Calculated results with some random noise added

## monoclinic HfO2, nearest-neighbor pair of an extra, interstitial H atom and Sr in place of one Hf atom
approximate HSE06 results
binding energy for Sr_Hf(-2) + H_i(+1) → Sr_Hf–H_i(-1): 1.17 eV